# Learned estimates of DFT results for real and hypothetical materials

| crystal | symmetry | method | result |
|---|---|---|---|
| Mg7CdIn4Ag4Se16 | P2_1 | ML-r2SCAN+rVV10 and r2SCAN | maximum longitudinal piezoelectric coefficient d33* 7.4 pC/N |
| Ba4MnAg2B2W | R-3 | ML-r²SCAN | R at λ = 550 nm 43.7 % |